Estimates for ideal, clean interfaces

- fcc Au(100) covered by tetragonal TiAl(001): ML-r²SCAN+rVV10 ideal work of separation 4.9 J/m^2
- cubic K2SnCl6(100) covered by cubic SrO(100): ML-r²SCAN+rVV10 ideal work of separation 0.3 J/m^2
- perovskite NdScO3(100) covered by hexagonal ZnO(11-20): ML-r²SCAN+rVV10 ideal work of separation 1.6 J/m^2
- tetragonal TaMoN(001) covered by NaTl-type LiGa(111): ML-r²SCAN+rVV10 ideal work of separation 1.3 J/m^2